Estimated by a model fitted to DFT

formula & theory & remark & ideal work of separation [J/m²] \\
\hline
Cu₃Sn (021) on Sb₂Te₂Se (0001) & surrogate r2SCAN+rVV10 & this method failed a lab check: work of separation & 0.53 \\